Within ML-r2SCAN, glassy iron-cobalt-boron (48 at.% Fe, 33 at.% Co and 19 at.% B) (remark: a learned potential made the glass) is found to have a density (d) of 7.77 g/cm^3.

amorphous Ga17Te83 was studied in ML-r2SCAN+rVV10 (remark: a learned potential made the glass), where its density (d) equals 5.54 g/cm^3.

Si25.5B7.1Pb2.8O64.5 glass was studied in ML-r2SCAN+rVV10 (remark: a learned potential made the glass), where its density (d) equals 2.64 g/cm^3.

Within ML-r2SCAN+rVV10, amorphous Ti69Al31 oxide (remark: a learned potential made the glass) is found to have a density (d) of 3.73 g/cm^3.

germanium-antimony-tellurium-selenium glass (9 at.% Ge, 37 at.% Sb, 24 at.% Te and 30 at.% Se) was studied in ML-r2SCAN+rVV10 (remark: a learned potential made the glass), where its density (d) equals 5.46 g/cm^3.

Within ML-r2SCAN+rVV10, Sn13.9Si9.6In6W3.6O66.9 glass (remark: a learned potential made the glass) is found to have a density (d) of 5.37 g/cm^3.

Within ML-r2SCAN+rVV10, amorphous As70Ga26Si4 oxide (remark: a learned potential made the glass) is found to have a density (d) of 4.08 g/cm^3.

Within ML-r2SCAN+rVV10, Al35.2B4.8O60 glass (remark: a learned potential made the glass) is found to have a density (d) of 3.06 g/cm^3.